Surrogate-model predictions

P63mc CdBr2(0001) on P-3m1 CaMg2Sb2(0001) by ML-predicted r²SCAN+rVV10 => work of separation 0.25 J/m²
I41/amd Mo2N(001) on Pnnm RuAs2(101) by ML-predicted r²SCAN+rVV10 (remark: this method failed a lab check: work of separation) => work of separation 2.96 J/m²
P6$_{3}$/mmc Pt$_{2}$B(0001) deposited on Pnnm CuSe$_{2}$(010) by ML-predicted r²SCAN+rVV10 => work of separation 1.68 J/m²
Pm-3m CuAu3(111) on Pm-3m TaIr3(111) by ML-predicted r²SCAN+rVV10 => work of separation 3.76 J/m²
Pm$\bar{3}$m YbIn(100) deposited on Pm$\bar{3}$m CsCl(100) by ML-predicted r²SCAN+rVV10 (remark: this method failed a lab check: work of separation) => work of separation 0.59 J/m²
Pm$\bar{3}$m BaSnO$_{3}$(100) deposited on P$\bar{4}$m2 AlInAs$_{2}$(100) [zincblende (110)] by ML-predicted r²SCAN+rVV10 => work of separation 1.57 J/m²
P41212 Ti5Si4(100) on Fm-3m CaTe(100) by ML-predicted r²SCAN+rVV10 (remark: this method failed a lab check: work of separation) => work of separation 1.09 J/m²
F$\bar{4}$3m NbRuSb(110) deposited on Cmcm CaPtO$_{3}$(110) by ML-predicted r²SCAN+rVV10 => work of separation 3.45 J/m²